According to ML-r2SCAN, La4Zn2GaAg2 [Pmm2] has an Im ε_inter at ħω = 0.75 eV of 58.

According to ML-r2SCAN+rVV10 with HSE06 band edges, PtGe2(101) on a rhombohedral MoS2(0001) substrate (remark: this method failed a lab check) has a p-type SBH of 0.91 eV.

According to ML-r2SCAN, La2Co2Zn [C2/c] has a figure of merit ρλ along the optimal transport axis of 31.4 ×10⁻¹⁶ Ω m².

According to ML-r2SCAN+rVV10, Ba1 Mg2 Se4 Zn1 [Pmn2_1, orthorhombic] has a cohesive energy (E_coh) of 3.81 eV per atom.

According to ML-r2SCAN, Au1 Sc4 Te2 [R-3m, rhombohedral] has a vF,rms of 2.60 ×10⁵ m/s.

At the ML-r2SCAN level, Cu2 Ni5 Y4 [P2/m, monoclinic] shows a small-sphere absorption in water over the 400–700 nm range of 16.9 μm²/μm³.

At the ML-r2SCAN+rVV10 level, Al4SrS7 [Pc] shows an energy of formation including the spin-orbit interaction of -1.52 eV per atom.

According to ML-r2SCAN+rVV10, Bi4 O6 S4 [P-1, triclinic] has a predicted hydrostatic deformation potential of the lowest direct gap (dE/d ln V) of 1.36 eV.